ML-r²SCAN+rVV10 gives amorphous 67.4ZnO-23.9WO3-8.7In2O3 (mol%) (remark: a learned potential made the glass) a formation energy of -1.8 eV/atom.
ML-r²SCAN+rVV10 predicts that a-Mg35Fe43F22 (mass density 2.482 g cm⁻³) (remark: a learned potential made the glass) has a formation energy of -0.6 eV/atom.
ML-r²SCAN+rVV10 predicts that a-Sn27Nb10Se63 (remark: a learned potential made the glass) has a formation energy of -0.4 eV/atom.
ML-r²SCAN+rVV10 gives amorphous N97W3 oxynitride with 42% N (remark: a learned potential made the glass) a formation energy of -0.8 eV/atom.
ML-r²SCAN+rVV10 predicts that a-Ca0.45Si0.33Al0.22O1.314N0.084 (remark: a learned potential made the glass) has a formation energy of -3.1 eV/atom.
ML-r²SCAN+rVV10 gives amorphous Ta97H3 at 2.308 g/cm³ (remark: a learned potential made the glass) a formation energy of 0.3 eV/atom.
ML-r²SCAN+rVV10 gives amorphous Pb85Nb15 oxide (remark: a learned potential made the glass) a formation energy of -1.6 eV/atom.
ML-r²SCAN+rVV10 gives amorphous 59SiO2-15.6P2O5-25.4ZrO2 (mol%) (remark: a learned potential made the glass) a formation energy of -2.9 eV/atom.
ML-r²SCAN+rVV10 predicts that amorphous 76BaO-17WO3-7ZrO2 (mol%) (remark: a learned potential made the glass) has a formation energy of -3.0 eV/atom.
ML-r²SCAN+rVV10 gives a-Hf0.92Y0.08O0.96N0.667 (remark: a learned potential made the glass) a formation energy of -2.9 eV/atom.
ML-r²SCAN+rVV10 predicts that a-Hf0.64Al0.21Si0.15O1.197N0.465 (remark: a learned potential made the glass) has a formation energy of -2.9 eV/atom.
ML-r²SCAN+rVV10 gives a-Si0.75Y0.25O1.685N0.127 (remark: a learned potential made the glass) a formation energy of -3.0 eV/atom.